Neural-network predictions for materials that may not exist

Task: estimate the ML-r2SCAN result for crystalline CrMo on amorphous Al2O3 (remark: a learned potential made the glass).
Answer: unrelaxed work of separation 2.5 J/m²